Neither calculated nor measured, every value below is a machine-learned model's estimate of what the named method would find. Some random noise has been added.

For an interstitial Ni atom held at a vacancy whose nearest neighbours include three Bi in Ge, the attachment energy (one extra neutral interstitial joining a neutral cluster, positive if bound) expected from ML-estimated HSE06 is about 1.1 eV.
If you need the total complex binding energy (summed formation energies of the neutral constituents minus that of the neutral cluster) for a complex of one vacancy and two Se and one In on adjoining lattice sites in Ge (Fd-3m), ML-estimated HSE06 gives about 5.52 eV.
[ML-estimated HSE06] The attachment energy (one extra neutral interstitial joining a neutral cluster, positive if bound) for an interstitial Ta atom attached to a vacancy decorated with two S on adjacent substitutional sites in Ge (Fd-3m) is about 2.4 eV.
With exchange and correlation described by ML-estimated HSE06, the interstitial binding energy (relative to the existing neutral cluster and a distant neutral interstitial, positive if bound) for a single Na interstitial attached to the dopant-decorated vacancy MgV in silicon is about 2.1 eV.
Using ML-estimated HSE06, we find that the total binding energy (fully separated minus clustered, neutral charge states throughout) for a cluster of two Be and one P substituted next to a vacancy in germanium is 2.6 eV.
System: a vacancy with one Se and three N on neighbouring lattice sites in germanium; functional: ML-estimated HSE06; total complex binding energy (summed formation energies of the neutral constituents minus that of the neutral cluster): 7.77 eV.
We report the ML-estimated HSE06 capture energy (drop in energy on adding one neutral interstitial to the neutral cluster) for the Sc interstitial attached to the vacancy-dopant cluster TeV in silicon as 3.0 eV.
Q: What is the ML-estimated HSE06 binding energy (drop in energy from two distant neutral defects to one neutral pair) for As substituting for Si adjacent to substitutional B on the Si site in SiGe, ordered as zinc blende (the real alloy is random)? A: 1.6 eV.
